Estimated by a model fitted to DFT

[estimated DFT-HSE06] Si, tantalum diffusing interstitially, 1- charge state: migration barrier = 2.19 eV
[estimated DFT-HSE06] monoclinic HfO2 in P21/c, Ag on Hf's site next to Si on Hf's site (remark: shallow levels aren't counted): transition level above valence band (0/-1) = 0.92 eV
[estimated DFT-HSE06] low quartz (SiO2), interstitial fluorine neighboring interstitial lithium (remark: shallow levels aren't counted): transition level above valence band (0/-2) = 7.61 eV
[ML-estimated DFT-HSE06] theta-Al2O3, arsenic-on-oxygen substitution neighboring a carbon-on-oxygen substitution: binding energy (positive if they attract) (Fermi level at the conduction band's bottom) = -0.24 eV
[ML-DFT-HSE06] bixbyite In2O3 in Ia-3, Ni on In's site next to Sr on In's site: binding energy (positive if they attract) (Fermi level at the host's own trapped hole's level) = 0.55 eV
[surrogate DFT-r2SCAN] monoclinic ZrO2 in P21/c, no. 14, sodium diffusing interstitially, 1+ charge state: migration barrier = 2.32 eV
[ML-estimated DFT-HSE06] AlN, tin-on-aluminum substitution neighboring a titanium-on-aluminum substitution (remark: shallow levels aren't counted): transition level above valence band (-1/-2) = 5.42 eV
[surrogate DFT-HSE06] GaN, cadmium-on-gallium substitution neighboring interstitial carbon: binding energy (positive if they attract) (between neutral defects) = 2.44 eV
[ML-predicted DFT-HSE06] ZnO, tin-on-zinc substitution neighboring the zinc self-interstitial: binding energy (positive if they attract) (Fermi level at the conduction band's bottom) = 0.05 eV
[surrogate DFT-r2SCAN] 3C-SiC in F-43m, no. 216, phosphorus diffusing interstitially, 2+ charge state: migration barrier = 2.16 eV
[ML-DFT-HSE06] molybdenite (MoS2) in P63/mmc, no. 194, phosphorus-on-sulfur substitution neighboring a scandium-on-molybdenum substitution: binding energy (positive if they attract) (between neutral defects) = 0.36 eV
[ML-estimated DFT-HSE06] zinc-blende InP in F-43m, Ga on P's site next to Se on P's site (remark: shallow levels aren't counted): transition level above valence band (0/-1) = 0.88 eV